# Neural-network predictions (not simulated directly)

With ML-r2SCAN+rVV10 with HSE06 band edges, we obtain for the SiO2(10-10) (P3221)/AlInN2(010) (Pmc21) [wurtzite (10-10)] heterojunction a valence band step from AlInN2 to SiO2 of -2.38 eV.
With ML-r2SCAN+rVV10 with HSE06 band edges, we obtain for the ThOS(001) (P4/nmm)/BaSiO3(001) (P212121) heterojunction a valence band step from BaSiO3 to ThOS of 1.17 eV.
Calculations on the LaOBr(001) (P4/nmm)/ZnS(100) (F-43m) heterojunction with ML-r2SCAN+rVV10 with HSE06 band edges yield a valence band step from ZnS to LaOBr of -1.69 eV.
Calculations on the MgO2H2(0001) (P-3m1)/CuBSe2(110) (I-42d) heterojunction with ML-r2SCAN+rVV10 with HSE06 band edges yield a valence band step from CuBSe2 to MgO2H2 of -0.05 eV.
Calculations on P4/nmm PbBrF(001) on C2/c ZnSiO3(110) with ML-r2SCAN+rVV10 with HSE06 band edges yield a valence band step from ZnSiO3 to PbBrF of 1.22 eV.
With ML-r2SCAN+rVV10 with HSE06 band edges, we obtain for the SiC2N4(100) (Pn-3m)/Bi2SiO5(110) (Cmc21) heterojunction a valence band step from Bi2SiO5 to SiC2N4 of -0.05 eV.
Calculations on the ZrOS(110) (P213)/Si(100) (Fd-3m) heterojunction with ML-r2SCAN+rVV10 with HSE06 band edges yield a valence band step from Si to ZrOS of -2.20 eV.
With ML-r2SCAN+rVV10 with HSE06 band edges, we obtain for the K2Te(110) (Fm-3m)/AgGaSe2(110) (I-42d) heterojunction a valence band step from AgGaSe2 to K2Te of -0.38 eV.
Calculations on F-43m AlP(110) on P-4m2 InGaSb2(100) [zincblende (110)] with ML-r2SCAN+rVV10 with HSE06 band edges yield a valence band step from InGaSb2 to AlP of -1.37 eV.
Calculations on the BaSe(100) (Fm-3m)/Mg2GeO4(110) (Fd-3m) heterojunction with ML-r2SCAN+rVV10 with HSE06 band edges yield a valence band step from Mg2GeO4 to BaSe of 2.60 eV.
Calculations on P63/mmc K3P(0001) on P-4m2 InGaAs2(100) [zincblende (110)] with ML-r2SCAN+rVV10 with HSE06 band edges yield a valence band step from InGaAs2 to K3P of 0.34 eV.
With ML-r2SCAN+rVV10 with HSE06 band edges, we obtain for the Ag2SiO3(010) (P212121)/CaSc2O4(001) (Pnma) heterojunction a valence band step from CaSc2O4 to Ag2SiO3 of 0.53 eV.